# A fitted model's guesses for known or invented materials (not simulated directly)

[ML-r2SCAN] NaBaB3S6 (space group Cc): high-frequency dielectric constant = 3.83
[ML-r²SCAN+U and HSE06] SrMnSi2O6 (space group C2/c): high-frequency dielectric constant = 2.92
[ML-HSE06] Ba3Cu3Rh2O9 (space group R3): high-frequency dielectric constant = 5.63
[ML-HSE06] Li2CaSi (space group P-43m): high-frequency dielectric constant = 13.5
[ML-HSE06, on the structure from r²SCAN+U] NaFe3O5 (space group Pnnm): high-frequency dielectric constant (HSE06) = 4.93
[ML-r2SCAN] SbOF3 (space group P42/mnm): high-frequency dielectric constant = 2.50
[ML-HSE06] Ca2SrO3 (space group Fddd): high-frequency dielectric constant = 3.35
[ML-r2SCAN] Ga2SeS5 (space group P1): electronic contribution to the dielectric constant from r2SCAN = 5.69
[ML-r2SCAN] Co6PdO8 (space group Fm-3m): high-frequency dielectric constant = 6.68
[ML-r2SCAN] SrCaTiGeO6 (space group P-1): electronic contribution to the dielectric constant from r2SCAN = 4.71
[ML-r2SCAN] Zn3(BO3)(OH)2F (space group P21/m): high-frequency dielectric constant = 2.90
[ML-r2SCAN] Li7MgGeH5O4 (space group I4mm): high-frequency dielectric constant = 3.05
[ML-r2SCAN] Ca3Al2S6 (space group R3): high-frequency dielectric constant = 4.33
[ML-r2SCAN] SrCu2Ga2N4 (space group Cc): high-frequency dielectric constant = 8.6
[ML-r2SCAN] K2Ba2(CO3)3 (space group I213): high-frequency dielectric constant = 2.55
[ML-r2SCAN] LiSn2P3 (space group Cc): electronic contribution to the dielectric constant from r2SCAN = 9.5
[ML-r2SCAN] Tb2SnI2 (space group R-3m): electronic contribution to the dielectric constant from r2SCAN = 11.8
[ML-r2SCAN] NaLiB4O7 (space group Fdd2): high-frequency dielectric constant = 2.43
[ML-r2SCAN] Zn4OSe2S (space group I-42m): high-frequency dielectric constant = 6.07
[ML-HSE06] Er2SnO5 (space group C2/c): high-frequency dielectric constant = 3.65
[ML-r²SCAN+rVV10 and HSE06] Rb6MnSe4 (space group P63mc): high-frequency dielectric constant = 3.57
[ML-r2SCAN] Ca2Ta2O7 (space group P-1): high-frequency dielectric constant = 3.53
[ML-r2SCAN] BaPtO3 (space group P6_3mc): high-frequency dielectric constant = 4.85
[ML-r2SCAN] KAuPSe2S (space group C2/m): high-frequency dielectric constant = 5.67